Surrogate-model predictions

Crystal & Functional & Remark & Work of separation [J/m²] \\
\hline
cubic ruthenium aluminide (110) on orthorhombic Ba2PdF6(100) & estimated r²SCAN+rVV10 & this method failed a lab check: work of separation & 0.98 \\
rhombohedral Ti8C5(01-12) on cubic zinc gallate (100) & estimated r²SCAN+rVV10 & this method failed a lab check: work of separation & 3.63 \\
cubic zirconium dodecaboride (110) on orthorhombic scandium monogermanide (001) & estimated r²SCAN+rVV10 & - & 2.84 \\
MAX-phase Ti2GaN(0001) on rhombohedral magnesium cyanamide (01-12) & estimated r²SCAN+rVV10 & this method failed a lab check: work of separation & 1.56 \\
rhombohedral Ti8C5(01-12) on tetragonal thulium oxyiodide (001) & estimated r²SCAN+rVV10 & this method failed a lab check: work of separation & 0.58 \\
hexagonal aluminum nitride (11-20) on rhombohedral boron(11-20) & estimated r²SCAN+rVV10 & - & 2.48 \\
Immm Nb3B4(001) on Fm-3m ThP(100) & estimated r²SCAN+rVV10 & - & 2.58 \\
MgCu2-type ZrW2(100) on cubic lutetium monosulfide (100) & estimated r²SCAN+rVV10 & - & 2.78 \\